Machine-learning estimates, not calculations

At the surrogate r²SCAN+rVV10 level, the orthorhombic ZrGeTe₄(010)/tetragonal AlGaAs₂(112) [zincblende (110)] interface shows a work of separation per unit area of 0.3 J m⁻².

At the surrogate r²SCAN+rVV10 level, Fm-3m Pb(100) on R-3 CaPtF6(11-20) (remark: this method failed a lab check: work of separation) shows a work of separation per unit area of 1 J m⁻².

According to surrogate r²SCAN+rVV10, the fcc Pd(100)/orthorhombic Cu₃Sn(001) interface has a work of separation per unit area of 3.5 J m⁻².

At the surrogate r²SCAN+rVV10 level, P42/mnm GeO2(100) on I4/mmm Sr2TiO4(001) shows a work of separation per unit area of 0.6 J m⁻².

According to surrogate r²SCAN+rVV10, the MoN(101̄1)–Re(0001) interface (remark: this method has passed no lab check, and failed one on pairs that react) has an interface separation energy of 4.7 J m⁻².

At the surrogate r²SCAN+rVV10 level, Im-3m Fe(110) on I4/mcm W5Si3(110) shows a work of separation per unit area of 4.7 J m⁻².

According to surrogate r²SCAN+rVV10, the monoclinic ZrTe₃(101̄)/orthorhombic PtO₂(010) interface (remark: this method failed a lab check: work of separation) has a work of separation per unit area of 1.6 J m⁻².

According to surrogate r²SCAN+rVV10, the orthorhombic YGe₃(001)/orthorhombic Ru₄Si₃(001) interface has a work of separation per unit area of 2.8 J m⁻².

At the surrogate r²SCAN+rVV10 level, Fm-3m ScAs(100) on Fm-3m HoS(100) shows a work of separation per unit area of 1.7 J m⁻².

At the surrogate r²SCAN+rVV10 level, the CsCl-type TbZn(110)/bcc W(111) interface shows a work of separation per unit area of 3.7 J m⁻².

At the surrogate r²SCAN+rVV10 level, the γ′-Cu₃Al(100)/rhombohedral ZnTiO₃(0001) interface (remark: this method failed a lab check: work of separation) shows a work of separation per unit area of 1.3 J m⁻².

At the surrogate r²SCAN+rVV10 level, Pm-3m HoTl(100) on P4/nmm AgLaOS(001) (remark: this method failed a lab check: work of separation) shows a work of separation per unit area of 2.7 J m⁻².